Machine-learning estimates, not calculations

- zincite (ZnO), extra Cl atom between lattice sites immediately neighbouring the As_O substitutional defect: ML-predicted HSE06 (remark: shallow levels aren't counted) +1/0 thermodynamic level below the CBM 1.38 eV
- diamond (C), Be-on-C substitution with Bi occupying one C site as its nearest neighbour: ML-HSE06 fixed-charge binding energy (q = -1) 3.51 eV
- anatase TiO2 (I41/amd), In on Ti's site next to interstitial vanadium (V, which isn't a vacancy): ML-predicted hybrid DFT (HSE06) Eb for neutral pair from neutral constituents (positive if bound) 2.88 eV
- monoclinic HfO2, W on Hf's site next to interstitial Cu: ML-estimated HSE06 binding energy (positive if they attract) (Fermi level at the host's own trapped hole's level) -1.19 eV
- hexagonal La2O3 (P-3m1), Cl on O's site next to interstitial vanadium (V, which isn't a vacancy): ML-estimated DFT-HSE06 pairing energy (positive means attraction) for (Cl_O-vanadium_i)⁴⁺ from Cl_O⁺ + vanadium_i³⁺ -0.17 eV
- 4H-SiC, interstitially diffusing Fe carrying total charge +1: surrogate r2SCAN activation energy for migration 2.35 eV
- monoclinic ZrO2 (P21/c), Hf on Zr's site next to Li on Zr's site: surrogate HSE06 pair binding energy (Hf_Zr(0) + Li_Zr(0) → Hf_Zr–Li_Zr(0)) 0.03 eV
- zinc-blende GaP (F-43m), phosphorus vacancy beside selenium at a phosphorus site: ML-predicted HSE06 binding energy with pair and constituents neutral 1.85 eV